Estimates, from a fitted model

Table. ML-estimated Poisson coefficient.
C14 Laves phase CaCd2 0.27
Al1 Hf4 N3 0.24
Zr2.36Ni2Sn0.64 0.33
B1 N1 O2 Ti1 0.28
P7 Re3 0.21
BaFe2Sb1.6P0.4 0.25
As1 Cs1 O6 S1 0.26
Ca3B2Ti3O12 0.30